Estimates for ideal, clean interfaces

Crystal	Theory	Remark	W_sep [J m⁻²]
spinel MgSc₂S₄ (110)/rhombohedral LaAlO₃ (112̄0) junction	ML-r²SCAN+rVV10	-	1.5
cubic RuAl (110)/trigonal CaCd₂As₂ (0001) junction	ML-r²SCAN+rVV10	this method failed a lab check: work of separation	1.8
P63/mmc Nb2AlC(0001) on P63/mmc Ti(10-11)	ML-r²SCAN+rVV10	-	4.6
R-3m HgIn(10-14) on P63/mmc Ru(10-10)	ML-r²SCAN+rVV10	-	2.8
L21 Co₂MnSn (111)/monoclinic SrGa₄O₇ (110) junction	ML-r²SCAN+rVV10	this method failed a lab check: work of separation	2.1
Pnnm CrB4(100) on Fm-3m PbSe(110)	ML-r²SCAN+rVV10	this method failed a lab check: work of separation	2.1
ε-Cu₁₅Si₄ (100)/bcc V (100) junction	ML-r²SCAN+rVV10	-	3.8
I41/amd YSi2(001) on Fd-3m LaRh2(100)	ML-r²SCAN+rVV10	-	4
rhombohedral Bi₂Te₃ (0001)/orthorhombic CsS (010) junction	ML-r²SCAN+rVV10	-	0.2
rhombohedral HgIn (011̄2)/orthorhombic MoP₂ (010) junction	ML-r²SCAN+rVV10	-	1.4
P42/nmc ZrO2(100) on Fd-3m C(100)	ML-r²SCAN+rVV10	-	1.3
face-centered cubic Ni (110)/α-Th (111) junction	ML-r²SCAN+rVV10	-	4.3